# Properties predicted by machine learning (not calculations)

1. GaTeH (space group I4/m, tetragonal): ML-r2SCAN+rVV10 shifted to the HSE06 gap estimated onset above band gap 0.411 eV